Estimated by a model fitted to DFT

| Compound | Case | Functional | Pair binding energy (C_N[-1] + Ga_N[0] -> (C_N–Ga_N)[-1], isolated defects minus complex) [eV] |
|---|---|---|---|
| cubic boron nitride | C-for-N substitution complexed with a Ga-for-N substitution | estimated HSE06 hybrid DFT | 0.38 |